This document contains no calculations or measurements, only machine-learned estimates of what each named method would give. Some random noise has been added.

In this work, the interfacial segregation energy (energy at the preferred interface site, taking the semiconductor interior as zero) for an interstitial Sc atom sitting between the Au film and the Si(111) surface (remark: an idealized interface) at the estimated r²SCAN level is about -3.13 eV.
Applied to N on Sb's site next to interstitial Li in zinc-blende GaSb (F-43m), estimated HSE06 gives the association energy for neutral defects (positive means attraction) as about 0.8 eV.
Method: estimated r²SCAN; property: segregation energy (best interface site versus semiconductor bulk, negative values favour pile-up); structure: one P atom in place of a host Si atom at the interface between IrO₂ and SiGe(001) (remark: an idealized interface); value: -1.0 eV.
Entry for a defect pair of a missing oxygen atom and a scandium interstitial in cassiterite (tin(IV) oxide): estimated HSE06 binding energy (positive if they attract) (between neutral defects) = 0.1 eV.
For a single Ag interstitial added to the dopant-decorated vacancy ZnV in diamond-cubic Ge (Fd-3m), the estimated HSE06 attachment energy (one extra neutral interstitial joining a neutral cluster, positive if bound) is 3.4 eV.
With the estimated r²SCAN functional, the relaxed separation work (lower of the values for leaving the impurity on the film or on the substrate) for the Cu(001)/V-terminated V₂AlC(0001) junction incorporating 5.0e14 atoms/cm² of C (remark: not checked against measurements) works out to 3.8 J m⁻².
Evaluating the segregation energy per dopant atom for V₃Ir on Ge(001) with the Mn interstitial at the interface (remark: an idealized interface) with estimated r²SCAN gives about -3.87 eV.
In the estimated HSE06 description of the tantalum-ruthenium pair (Ta$_{i}$–Ru$_{i}$) in rutile tin dioxide (P4$_{2}$/mnm, #136), the binding energy of the complex for neutral defects (energy cost of separating the pair) is 0.3 eV.
The complex binding energy (neutral defects, isolated defects minus complex) obtained with estimated HSE06 for V$_\text{O}$–Ca$_\text{In}$ in bixbyite indium oxide is 3.1 eV.
According to estimated HSE06, the pairing energy (neutral pair from neutral constituents, > 0 is attractive) for the (Be$_\text{Cd}$–Ba$_\text{Cd}$) defect complex in CdTe equals 0.25 eV.
For an arsenic-on-germanium substitution complexed with a nickel interstitial defect (As_Ge–Ni_i) in zincblende SiGe (F-43m, an ordered alloy), the estimated HSE06 pair binding energy (positive means attraction) for neutral pair from neutral constituents is about 0.53 eV.
